Estimated by a model fitted to DFT

ML-predicted HSE predicts that the (B_Si–F_i) defect complex in 4H-SiC has an Eb for p-type limit, EF = Ev (positive means attraction) of 1.63 eV. surrogate HSE gives the (Al_Ge–Te_Ge) defect complex in diamond-cubic Ge an Eb for p-type limit, EF = Ev (positive means attraction) of 0.84 eV. surrogate HSE gives the (Ti_Al–Cu_i) defect complex in α-Al2O3 an Eb for neutral defects (positive means attraction) of 2.78 eV. ML-HSE predicts that the (Ga_Mo–Co_i) defect complex in molybdenite (MoS2) (P6_3/mmc, #194) has an Eb for (Ga_Mo–Co_i)^{×} from Ga_Mo′ + Co_i^{•} (positive means attraction) of 0.74 eV. ML-predicted HSE gives the (In_Ga–Y_Ga) defect complex in wurtzite GaN (P6_3mc, #186) an Eb for p-type limit, EF = Ev (positive means attraction) of -0.05 eV. estimated HSE gives Sc-site In adjacent to Sc-site Na in cubic scandium oxide an Eb for (In_Sc–Na_Sc)′′ from In_Sc^{×} + Na_Sc′′ (positive means attraction) of 0.05 eV. estimated HSE gives the (Vac_P–Li_i) defect complex in zincblende InP (F-43m, #216) an Eb for (Vac_P–Li_i)^{×} from Vac_P′ + Li_i^{•} (positive means attraction) of 0.66 eV. ML-HSE predicts that the (Pd_Si–O_i) defect complex in diamond cubic Si (Fd-3m, #227) has an Eb for (Pd_Si–O_i)′ from Pd_Si′ + O_i^{×} (positive means attraction) of 0.48 eV. estimated HSE predicts that the (Vac_O–K_i) defect complex in alpha-quartz SiO2 (P3_221, #154) has an Eb for neutral defects (positive means attraction) of 1.57 eV. ML-HSE predicts that the (Na_Ge–Ti_Ge) defect complex in hexagonal GeO2 has an Eb for (Na_Ge–Ti_Ge)′′′ from Na_Ge′′′ + Ti_Ge^{×} (positive means attraction) of 0.24 eV. estimated HSE gives the (Ga_Al–Re_Al) defect complex in wurtzite AlN an Eb for (Ga_Al–Re_Al)^{••} from Ga_Al^{×} + Re_Al^{••} (positive means attraction) of -0.02 eV. ML-HSE gives the (F_O–Y_Mg) defect complex in rocksalt MgO an Eb for (F_O–Y_Mg)^{••} from F_O^{•} + Y_Mg^{•} (positive means attraction) of -0.57 eV.